# Estimates from a network trained on simulations for materials that may not exist

Sn2Te5 (I4/m), Te vacancy, in the growth that favours it most by ML-r²SCAN+rVV10 with HSE06 band edges (remark: further charges may be stable) -> formation energy with Fermi level in mid gap 0.88 eV
BeW6O12 (R3), temperature: 300 by ML-r²SCAN -> mean lattice thermal conductivity with one isotope of each element at 300 K by the Boltzmann equation in r2SCAN 16.4 W/(m K)
Ga0.625Al0.375P/Hg0.4375Zn0.5625Se0.8125Te0.1875 on GaAs(001) by ML-HSE06 + spin-orbit coupling (remark: this method failed a lab check) -> hole barrier from the first layer into the second -0.35 eV
MnTe (Fm-3m), Te migration by the vacancy mechanism, charge: -2, path: the easiest by ML-HSE06 on a learned potential's paths -> migration barrier 1.38 eV
Br4 Rb6 S1 (P-1), (1-10) surface by ML-r²SCAN+rVV10 -> ionization potential 3.33 eV
NiAl(110) contact to single-layer PdS2 by ML-r²SCAN+rVV10 -> unrelaxed work of separation 1.73 J/m²
rhombohedral TlErS2(0001) deposited on cubic LaMg(110) by ML-r²SCAN+rVV10 (remark: this method failed a lab check) -> work of separation 0.86 J/m²
Ge2 O6 Sn1 (P21/c), (001) surface by an ML model of the study of adsorption in HSE06 (starting from r²SCAN's structures) -> adsorption energy of CO by HSE06 -0.50 eV
Ga0.125Al0.875As/AlP on GaP(001) by ML-HSE06 + spin-orbit coupling (remark: this method failed a lab check) -> electron barrier from the first layer into the second -0.19 eV
amorphous InScO3/4H-SiC by ML-r²SCAN with hybrid band edges (remark: a learned potential made the glass; this method failed a lab check) -> electron barrier -1.25 eV
Ti3SiNi9Ge11 (P-3m1) by ML-r²SCAN -> bulk modulus 153 GPa
Rh3Se8/InGaAs2(001) Schottky contact by ML-r²SCAN -> interface energy 0.52 J/m²
sinoite (disilicon dinitride oxide), Cr_O, in the growth that favours it most by ML-r²SCAN with HSE06 band edges (remark: further charges may be stable) -> formation energy with Fermi level in mid gap 3.21 eV
Ti3Fe on top of amorphous HfSiO4, with 7 O/nm² at the interface by ML-r²SCAN (remark: a learned potential made the glass) -> unrelaxed work of separation 2.24 J/m²
a-La0.79B0.21O1.5 by ML-r²SCAN+rVV10 (remark: a learned potential made the glass) -> density 5.83 g/cm³
CuZn(110)/C(110) (diamond structure) interface by ML-r²SCAN+rVV10 with HSE06 band edges -> electron barrier 4.18 eV
a-Se39Te33Si28 by ML-r²SCAN (remark: a learned potential made the glass) -> static dielectric constant 8.2
Sn(100)/Hf-terminated HfB2(0001) (aluminium diboride type) interface by ML-r²SCAN+rVV10 (remark: this method failed a lab check) -> work of separation 3.27 J/m²
crystalline Ta3Nb on top of amorphous Al2O3, with 4.5 O/nm² at the interface by ML-r²SCAN (remark: a learned potential made the glass; this method failed a lab check) -> effective work function 4.05 eV
S6 Sb3 Tb1 (P21/m) by ML-r²SCAN+rVV10 -> mean electron effective mass 0.54 electron masses
Fr3InAs2 (Pbca) by ML-r²SCAN+rVV10 -> estimated band gap 0.58 eV
Ba1 Mo2 O6 Sr1 (Fm-3m), (311) surface by ML-r²SCAN -> work function 3.09 eV
YNi/Si(111) Schottky contact, with segregated As by ML-r²SCAN with HSE06 band edges (remark: this method failed a lab check) -> electron barrier 0.36 eV
β-Ga0.5Al1.5O3/β-Ga0.75Al1.25O3 on β-Ga2O3(−201) by an ML model of a dielectric-dependent hybrid + spin-orbit coupling (remark: this method failed a lab check) -> electron barrier from the first layer into the second -0.18 eV